Rough figures, taken from calculations and perturbed at random.

Within the approximate HSE06 approximation, the binding energy (positive if they attract) (between neutral defects) for B on Ge's site next to Ga on Ge's site in diamond-cubic Ge (Fd-3m) takes the value about -0.3 eV.
Approximate HSE06 puts the binding energy (positive if they attract) (between neutral defects) for Al on B's site next to B on N's site in h-BN (P63/mmc) at 0.02 eV.
Using approximate HSE06, we find that the binding energy (positive if they attract) (between neutral defects) for S on O's site next to Sn on Ga's site in beta-Ga2O3 (C2/m) is about -0.55 eV.
Modelling In_Si–Naᵢ in c-elemental silicon with approximate HSE06, one finds that the binding energy (positive if they attract) (between neutral defects) is 2.11 eV.
Method: approximate HSE06; property: binding energy (positive if they attract) (between neutral defects); structure: F_O–v_O in wurtzite beryllium monoxide (P6₃mc); value: about 1.40 eV.
For P_Ge–P_Ge in alpha-quartz germanium(IV) oxide (remark: the host may rearrange around P_Ge–P_Ge(0)), the approximate HSE06 binding energy (positive if they attract) (between neutral defects) is 0.96 eV.
For the binding energy (positive if they attract) (between neutral defects) of Si on B's site next to a vacancy of B in cubic BAs (F-43m), approximate HSE06 yields 1.9 eV.
For B on Si's site next to interstitial Li in diamond cubic Si (Fd-3m), approximate HSE06 gives the binding energy (positive if they attract) (between neutral defects) as about 1.83 eV.
The approximate HSE06 prediction for the binding energy (positive if they attract) (between neutral defects) of Ta_Hf–Hᵢ in ordered Hf₀.₅Zr₀.₅O₂ (Pc, alloy in an ordered configuration) is 1.60 eV.
If approximate HSE06 is used for Si_In–Zn_In in cubic indium monophosphide (F-43m), the resulting binding energy (positive if they attract) (between neutral defects) is about 1.61 eV.
